Estimated by a model fitted to DFT

ML-r2SCAN+rVV10 run on ThIr5(10-10) [P6/mmm] on top of ZrSe2(0001) [P-3m1] (remark: this method failed a lab check: work of separation) finished: work per unit area to separate the interface into two free surfaces = 1.93 J/m2
ML-r2SCAN+rVV10 run on Pnnm PtGe2(010) on P-1 Nb2Se9(001) (remark: this method failed a lab check: work of separation) finished: work per unit area to separate the interface into two free surfaces = 0.71 J/m2
ML-r2SCAN+rVV10 run on MoC(11-20) [P-6m2] on top of NiSi(111) [Pnma] finished: work per unit area to separate the interface into two free surfaces = 3.79 J/m2
ML-r2SCAN+rVV10 run on In(110) [I4/mmm] on top of Nb3Sn(100) [Pm-3n] finished: work per unit area to separate the interface into two free surfaces = 2.61 J/m2
ML-r2SCAN+rVV10 run on Ga2O3(10-11) [R-3c] on top of TeO3(10-11) [R-3c] finished: work per unit area to separate the interface into two free surfaces = 2.76 J/m2
ML-r2SCAN+rVV10 run on Mo2N(001) [I41/amd] on top of FeRh(100) [Pm-3m] finished: work per unit area to separate the interface into two free surfaces = 4.68 J/m2
ML-r2SCAN+rVV10 run on Ti3InN(100) [Pm-3m] on top of SrS(100) [Fm-3m] (remark: this method failed a lab check: work of separation) finished: work per unit area to separate the interface into two free surfaces = 1.05 J/m2